Read every value below as a machine-learned estimate of what the stated method would give, not as a calculation or measurement. Some random noise has been added.

In the case of the Te3V complex in germanium, the total association energy (energy released when the vacancy and all dopants come together, all species neutral) from ML-predicted HSE06 is 7.3 eV.
System: a film of Sr(111) on W-ended WC(0001) (tungsten carbide structure) with Cl at a coverage of 1 ML at the interface (remark: not checked against measurements); functional: ML-predicted r2SCAN; impurity-modified work of separation: 1.9 J/m².
With ML-predicted r2SCAN+rVV10, the relaxed separation work for the Ni(001)/RuO2(100) (rutile structure) interface after the addition of 7.2 C atoms per square nanometre (remark: this method has passed no lab check, and failed one on pairs that react) is about 1.7 J/m².
The ML-predicted r2SCAN functional places the interfacial work of separation for the Bi(0001)/Ta2C(01-12) (anti-CdI2 structure) interface after the addition of S at 1.12 monolayer coverage (remark: not checked against measurements) at about 0.08 J/m2.
When a complex of a single Sr atom replacing In and the Ti interstitial at nearest-neighbour separation in InP (remark: all defects neutral) is treated with ML-predicted HSE06, the defect-defect binding energy is 2.2 eV.
For the W (bcc)/SiGe(110) interface with the Mo_i defect (remark: an idealized interface), the interface segregation energy (lowest-energy interface site minus semiconductor bulk site) expected from ML-predicted r2SCAN is about -2.6 eV.
The pair binding energy (energy of the isolated neutral defects minus that of the neutral pair) obtained with ML-predicted HSE06 for a defect pair in zinc-blende CdTe with a single Cu interstitial next to one Se atom in place of a host Te atom is 0.31 eV.
For the segregation energy for VGe2 on SiGe(001) with an extra B atom between lattice sites at the interface (remark: an idealized interface), the ML-predicted r2SCAN value is -3.5 eV.
The value we adopt for the ML-predicted r2SCAN best-site segregation energy (interface minus semiconductor interior) of one In atom in place of a host Si atom at the Rh (fcc)/Si(001) interface (remark: an idealized interface) is about -1.3 eV.
Within the ML-predicted HSE06 approximation, the binding energy (energy released when two neutral defects form a neutral pair) for a single O vacancy and a single vanadium atom replacing In in adjacent positions in the In2O3 lattice takes the value about -0.1 eV.
Note on Mg occupying one Ge site directly beside the S_i defect in germanium: binding energy (drop in energy from two distant neutral defects to one neutral pair) with ML-predicted HSE06 is 1.3 eV.
ML-predicted HSE06 pairwise binding energy for an interstitial Li atom and an extra Li atom between lattice sites in adjacent positions in the CdTe lattice (remark: all defects neutral): 0.9 eV.
Within the ML-predicted HSE06 approximation, the association energy (energy released on pairing, with all species neutral) for substitutional Sb and an extra Au atom between lattice sites on neighbouring sites in Ge (Fd-3m) takes the value 0.2 eV.
